README: all listed values are machine-learned estimates of what the stated method would give and should not be cited as calculations or measurements. Some random noise has been added.

Estimated r²SCAN | the Ru_i defect at the Cd/Ge(001) interface (remark: an idealized interface) | segregation energy (dopant energy at the best interface site minus that inside the semiconductor) | -2.1 eV
The association energy (energy cost of separating the pair) for neutral pair from neutral constituents for substitutional Hf neighboring N at an interstitial site in Si, according to estimated HSE06, is 2.34 eV.
Applied to copper on the Te sublattice as a nearest neighbour of niobium occupying one Te site in 1L-MoTe2, estimated HSE06 gives the pair binding energy (energy of the isolated neutral defects minus that of the neutral pair) as 0.47 eV.
Method: estimated HSE06; property: association energy (neutral pair from neutral constituents, positive means attraction); structure: the Pd_Si–As_Si pair in zinc blende Si0.5Ge0.5 (ordered alloy); value: 1.4 eV.
With the estimated r²SCAN functional, the segregation energy (dopant energy at the best interface site minus that inside the semiconductor) for Sc5Si3 (Mn5Si3 type) on SiGe(001) with substitutional magnesium at the interface (remark: an idealized interface) works out to about -1.9 eV.
The estimated HSE06 prediction for the Eb (positive means attraction) for neutral pair from neutral constituents of a pair made of a sulfur dopant on a silicon site and a manganese dopant on a germanium site in zinc-blende Si0.5Ge0.5 (ordered mixed crystal) is 2.06 eV.
Next is Bi(0001) on Al-ended Nb2AlC(0001) (211 MAX structure) with hydrogen impurities at 8.8e14 cm⁻² trapped beneath the film (remark: not checked against measurements), where estimated r²SCAN puts the separation energy per unit area (after relaxation, impurity kept on the side that minimizes the energy) at about 0.15 J/m^2.
The estimated HSE06 data give the binding energy (positive if they attract) (between neutral defects) for the complex formed by a Na interstitial defect and a Zn-site vacancy (Na(i)–V(Zn)) in zincblende zinc sulfide (F-43m, No. 216) as 4.87 eV.
Note that the estimated r²SCAN+rVV10 work of separation (relaxed separated slabs minus the joined interface, per unit area, with the impurity on its preferred side) for B-ended W2B(001) (CuAl2 structure) coated with W(110), with fluorine at a coverage of 0.44 ML at the boundary (remark: this method has passed no lab check, and failed one on pairs that react) is about 0.98 J/m^2.
The predicted binding energy (positive if they attract) (between neutral defects) for the iron–sulfur complex ($\mathrm{Fe_{i}}$–$\mathrm{S_{i}}$) in zinc-blende Si$_{0.5}$Ge$_{0.5}$ (atomically ordered alloy), using estimated HSE06, is about 1.5 eV.
In the estimated HSE06 description of a copper interstitial paired with an arsenic substitutional on germanium in zinc-blende Si0.5Ge0.5 (modeled as an ordered alloy), the binding energy Eb for neutral defects (> 0 is attractive) is about 0.5 eV.
Note on the gallium-manganese pair (GaGe–MnSi) in zincblende SiGe (F$\bar{4}$3m, #216, chemically ordered alloy): binding energy (positive if they attract) (between neutral defects) with estimated HSE06 is 0.61 eV.
Density functional theory with estimated r²SCAN+rVV10 puts the relaxed separation energy per unit area for the Ni(111)-on-TaN-ended TaN(11-21) (ε-TaN structure) interface carrying oxygen at 11.4 atoms per nm² (remark: this method has passed no lab check, and failed one on pairs that react) at 1.3 J/m^2.
Within estimated r²SCAN+rVV10, the work of separation after relaxation for the interface between Au(111) and LiTaO3(10-10) (lithium niobate structure) containing sulfur at a coverage of 0.85 ML (remark: this method failed a lab check: a work of adhesion's change between two substrates) comes to 0.44 J/m^2.
At the estimated r²SCAN+rVV10 level, the work of separation (relaxed separated slabs minus the joined interface, per unit area, with the impurity on its preferred side) for K(110) deposited over carbon at an areal density of 9.6 nm^-2 on Ti-ended Ti2AlN(0001) (211 MAX structure) (remark: this method has passed no lab check, and failed one on pairs that react) is about 1.67 J/m^2.
Note on phosphorus on a host lattice site at the junction of a-Y2O3 and Si(001) (remark: an idealized interface; a learned potential made the glass): dopant segregation energy with estimated r²SCAN is about -0.62 eV.
